Estimated by a model fitted to DFT

ML-predicted r²SCAN+rVV10 run on Bi2GeO5(100) (Cmc21) with a LaAlO3(110) (Pm-3m) overlayer finished: work of separation = 1.25 J/m²
ML-predicted r²SCAN+rVV10 run on La(100) (Fm-3m) with a Pd(111) (Fm-3m) overlayer finished: work of separation = 4.23 J/m²
ML-predicted r²SCAN+rVV10 run on TaNi3(010) (Pmmn) with an Al(111) (Fm-3m) overlayer finished: work of separation = 4.41 J/m²
ML-predicted r²SCAN+rVV10 run on Pnma GeSe(100) on R-3c MgCO3(10-14) finished: work of separation = 0.32 J/m²